Estimated by a model fitted to DFT

We ran ML-estimated DFT-HSE06 on the complex formed by interstitial Cl and a vanadium-for-Si substitution in 3C-silicon carbide [F-43m, cubic] and found that its Eb for vanadium_{Si}′ + Cl_{i}• -> (vanadium_{Si}-Cl_{i})× (> 0 is attractive) is 1.64 eV.

When Te on O's site next to Y on Hf's site in monoclinic HfO2 [P21/c] is calculated with estimated DFT-HSE06 (remark: shallow levels aren't counted), the (+1/+3) defect level above the top of the valence band is 1.55 eV.